formula & space group & system & functional & remark & result \\
\hline
(10$\bar{1}$1) hexagonal calcium monophosphide surface & P$\bar{6}$2m & - & ML-r2SCAN meta-GGA & - & E$_{surf}$ 0.96 J m⁻² \\
amorphous Te$_{72}$Ge$_{17}$Se$_{11}$ & - & - & ML-r2SCAN with HSE06's shift & a learned potential made the glass; this method failed a lab check & predicted Tauc bandgap E$_g$ 0.68 eV \\
Cd(10$\bar{1}$0)/1L WS$_2$ junction & - & - & ML-r2SCAN+rVV10 & - & rigid work of separation 0.40 J m⁻² \\
TiTaN2 & P63/mmc & (10-11) surface & ML-r2SCAN meta-GGA & - & E$_{surf}$ 2.13 J m⁻² \\
amorphous SiO$_2$/HfO$_2$ stack with a layer of thorium oxide & - & - & ML-r2SCAN meta-GGA & a learned potential made the glass; this method failed a lab check; the HfO2 is largely crystalline & gate threshold voltage shift -0.413 V \\
Au(111) deposited on InGaSb$_2$(100) [zincblende (110)] & - & - & ML-r2SCAN+rVV10 with HSE06 band edges & this method failed a lab check & φ$_{Bn}$ -0.01 eV \\
β-AlGaO$_3$/β-In$_{0.5}$Al$_{1.5}$O$_3$ heterojunction on β-Ga$_2$O$_3$(010) & - & - & an ML model of a dielectric-dependent hybrid+SOC & this method failed a lab check & barrier height for electrons going from β-AlGaO$_3$ to β-Al$_{1.5}$In$_{0.5}$O$_3$ -0.29 eV \\
amorphous Ge23Te52Si25 & - & - & ML-r2SCAN+rVV10 & a learned potential made the glass & gravimetric density 4.65 g/cm^3 \\
Al2HfN3 & P42/mmc & neutral N vacancy, N-rich & ML-r2SCAN meta-GGA & - & formation energy E$_f$ 3.67 eV \\
Ba$_{0.5}$Pb$_{0.5}$Sn$_{0.75}$Ti$_{0.25}$O$_3$/SrSnO$_3$ heterojunction on BaHf$_{0.25}$Ti$_{0.75}$O$_3$(001) & - & - & an ML model of a dielectric-dependent hybrid+SOC & this method failed a lab check & barrier height for electrons going from Ba$_{0.5}$Pb$_{0.5}$Sn$_{0.75}$Ti$_{0.25}$O$_3$ to SrSnO$_3$ -0.56 eV \\
Ba2Ti10SnN9 & R3 & (01-12) surface & ML-DFT (PBEsol) & - & E$_{surf}$ 1.14 J m⁻² \\
amorphous Si65Al26Sc9 oxide & - & - & an ML model of a learned potential & - & specific mass 2.42 g/cm^3 \\